Properties predicted by machine learning

CaAg2F6 [P-1] | ML-HSE06 | Δn 0.333